Approximate values from a learned model for possibly hypothetical materials (not simulated directly).

When TiY2Ni3 in P41212 is calculated with ML-DFT (r2SCAN), the shear modulus is 31.3 GPa. We ran ML-r²SCAN+rVV10 with HSE06 band edges on P63/m Ca5P3O12F(10-11)/Fd-3m Ge(110) and found that its valence offset (film less substrate) is -4.07 eV. We ran an ML model of a learned potential on Si0.65Sc0.29Y0.06O1.515N0.207 glass and found that its density is 2.92 g/cm³. When La4AsBi2 in I-42d is calculated with ML-r²SCAN+rVV10, the formation energy is -1.26 eV/atom. We ran ML-DFT (r2SCAN) on MgSiNi2PtAu in Immm and found that its shear modulus is 54 GPa. When K3Li3ScBiP2 in P2/m is calculated with ML-r²SCAN+rVV10, the electron effective mass is 0.82 m_e. We ran ML-DFT (r2SCAN) on a ZrVSi/AlAs(001) stack and found that its interface energy is 0.36 J/m². We ran ML-r²SCAN, without spin-orbit coupling, averaged at 300 K, over all directions on Li4ErVB2O9 in Pca21 and found that its mean hole mass is 7.7 mₑ. When a Pb(001) coating on VN(001) is calculated with ML-r²SCAN+rVV10 (remark: this method failed a lab check), the work of separation is 0.79 J/m². We ran ML-HSE06 with spin–orbit coupling on the HgMgTe (Hg fraction 0.1875)–CdTe heterointerface, (001) orientation, at the in-plane lattice constant of CdTe (remark: this method failed a lab check) and found that its electron barrier from the first layer into the second is -0.42 eV. When ZrTiCSb in P-6m2 is calculated with ML-DFT (r2SCAN), the plasma frequency is 4.73 eV. When Si0.93Zr0.07O0.511N0.992 glass is calculated with ML-r²SCAN+rVV10 (remark: a learned potential made the glass), the formation energy is -1.67 eV/atom. When the P42/mnm TaO2(100)/P21/m V2O5(001) interface is calculated with ML-r²SCAN+rVV10 with HSE06 band edges (remark: this method failed a lab check), the electron barrier is 0.29 eV. When ScNi5Pd5Pt10Au in P-3m1 is calculated with ML-DFT (r2SCAN), the plasma frequency is 4.73 eV. We ran ML-DFT (r2SCAN) on a neutral vacancy on the N sublattice (VN) in AuSiNS in Pccn (N-rich regime) and found that its formation energy is 4.16 eV. When the (111) surface of AlSnO2 in P212121 is calculated with ML-r²SCAN+rVV10, the surface energy is 0.94 J/m2. We ran ML-r²SCAN+rVV10 on bilayer MoS3 (remark: this method failed a lab check) and found that its work of separation is 0.316 J/m². When Al0.125Ga0.875As0.5Sb0.5/In0.375Ga0.625P on GaSb(001) is calculated with ML-HSE06 with spin–orbit coupling (remark: this method failed a lab check), the electron barrier from the first layer into the second is -0.06 eV. When the (110) face of Y2ThRu2 in C2/c is calculated with ML-DFT (r2SCAN), the work function is 2.79 eV. When the (11-20) face of Ac3AsSe3 in R3m is calculated with an ML model of the study of adsorption in HSE06+D4 (starting from r²SCAN+rVV10's structures), the adsorption energy of S by HSE06+D4 is -1.37 eV. When a Cr(110) coating on LiTaO3(11−20) is calculated with ML-r²SCAN+rVV10 with HSE06 band edges, the electron barrier is 0.98 eV. We ran ML-r²SCAN+rVV10 on Ca3SnSb2 in P1 and found that its formation energy is -0.99 eV/atom. We ran ML-r²SCAN with HSE06 band edges on Fe substituting for In (FeIn) in InGa3O6 in P-1 (remark: further charges may be stable) and found that its transition level above valence band (0/-1) is 3.63 eV. When WS2 monolayer supported on Mo(111) is calculated with ML-r²SCAN+rVV10 with HSE06 band edges (remark: this method failed a lab check), the electron barrier is 0.67 eV. When the ZnCdSe (Zn fraction 0.375)–Zn0.3125Cd0.1875Mg0.5Se0.75Te0.25 heterointerface, (001) orientation, at the in-plane lattice constant of CdSe is calculated with ML-HSE06 with spin–orbit coupling (remark: this method failed a lab check), the electron barrier from the first layer into the second is 0.65 eV. We ran an ML model of a learned potential on (SiO2)0.75(Sc2O3)0.25 glass and found that its density is 2.75 g/cm³. When ScNbO4 (scandium niobate) in P21212 is calculated with ML-DFT (r2SCAN), the shear modulus is 83 GPa. When V2Mn3C3 in P1 is calculated with ML-DFT (PBEsol), the resistivity at 300 K is 94 μΩ cm. We ran ML-DFT (r2SCAN) on SrPdRhP5 in Imm2 and found that its predicted band gap is 0.00 eV. We ran ML-r²SCAN+rVV10 on B0.57La0.43O0.863N0.425 glass (remark: a learned potential made the glass) and found that its density is 4.69 g/cm³. When a Na(110) coating on WO3(010) is calculated with ML-r²SCAN+rVV10 with HSE06 band edges, the electron barrier is -0.13 eV. When Sr6SeTe5 in P21/m is calculated with ML-hybrid DFT (HSE06), the predicted band gap is 2.48 eV.